Approximate values: calculated results with some random noise added.

Modelling amorphous Mg0.7Hf0.3O1.3 on monolayer MoS2 (remark: a learned potential made the glass; this method failed its lab check) with approximate r2SCAN with hybrid band edges, one finds that the CBO (Mg₀.₇Hf₀.₃O₁.₃ minus MoS₂) is 2.84 eV.
When a Mg₃Sb₂(0001)/AlAs(110) stack is treated with approximate r2SCAN+rVV10, the interfacial work of separation is about 1.05 J/m^2.
Estimated GB segregation energy E_seg per defect for the Ru(202̄3) GB with O_i at sites 1 and 3 and O_Ru at the large-volume site (approximate LDA (VASP, on a learned potential's structure, mesh ang: 40)): about -2.07 eV.
We report the approximate r2SCAN+rVV10 interfacial work of separation for an YB₄(001)/Ta₃Al₂C(100) stack as about 3.9 J/m^2.
System: AlAs(001) contacted by V₂AlC (remark: this method failed its lab check); functional: approximate r2SCAN with HSE06 band edges; electron barrier height: about 0.9 eV.
For a NdCuS₂(001)/hexagonal CdS(112̄0) junction (remark: 4f levels left out), approximate r2SCAN+rVV10 with HSE06 band edges gives the barrier height for electrons going from CdS to NdCuS₂ as 1.4 eV.
If approximate r2SCAN with HSE06 band edges is used for CdTe(001) contacted by TiSi (remark: this method failed a lab check: a barrier's change between two contacts on one III–V crystal; this method failed a lab check: a barrier's change between two nitrides or other such compounds on Si or Ge), the resulting electron barrier height is 1.0 eV.
This section concerns a defect pair of La incorporated on the Zr sublattice and La incorporated on the Hf sublattice (La(Zr)–La(Hf)) in ordered Hf₀.₅Zr₀.₅O₂ (No. 7, ordered alloy structure) (remark: the host may rearrange around La_Hf–La_Zr(+2); the host may rearrange around La_Hf(+1); the host may rearrange around La_Zr(+1)), whose binding energy of the complex (isolated defects minus complex) for La(Hf)⁺¹ + La(Zr)⁺¹ → (La(Hf)-La(Zr))⁺² in approximate DFT (r2SCAN) is 0.5 eV.
If approximate DFT (r2SCAN) is used for diffusion of the Mo(Cu)-V(Cu) complex in copper (No. 225, fcc), the resulting highest transition-state energy among solute hops is about 0.56 eV.
The short answer is that the approximate DFT (r2SCAN) Em (3D, upper bound) for B migration by the vacancy mechanism in NiSi (Pnma, orthorhombic, on Si's site, paired with a vacancy of Si) is 1.48 eV.
With approximate DFT (r2SCAN), the E(+1/+2) - E_VBM for a defect pair of F incorporated on the N sublattice and C incorporated on the N sublattice (F(N)–C(N)) in wurtzite gallium nitride (No. 186) is -0.24 eV.
With approximate hybrid DFT (HSE06), the binding energy of the complex (isolated defects minus complex) for neutral pair from neutral constituents for a defect pair of interstitial Fe and substitutional Sn (Feᵢ–Sn(Si)) in c-silicon is -0.4 eV.
Checked the approximate r2SCAN+rVV10 with HSE06 band edges barrier height for holes going from Mo₀.₂₅W₀.₇₅Se₂ to YOI for a vertical YOI/Mo₀.₂₅W₀.₇₅Se₂ heterostructure of monolayers (remark: this method failed a lab check: barrier for holes) and got 1.64 eV.
System: interstitial hydrogen at the interface of germanium grown on (111)-oriented silicon (1.95×10¹⁴ cm⁻²); functional: approximate hybrid DFT (HSE06); relative energy of an interstitial in bulk germanium (main interface site as zero): about 0.0 eV.
Based on approximate hybrid DFT (HSE06), the metastable E(0/+1) - E_VBM for Si on In's site next to a vacancy of In in bixbyite In2O3 (Ia-3) (remark: the host may rearrange around Si_In–v_In(+1)) is estimated at 2.05 eV.
The approximate hybrid DFT (HSE06) result for the E(dopant in In₀.₂₅Ga₀.₇₅As) − E(dopant in GaAs) of Sn in place of Ga or In at the interface of In0.25Ga0.75As on GaAs(001) (1.56×10¹⁴ per cm²) is about -0.13 eV.
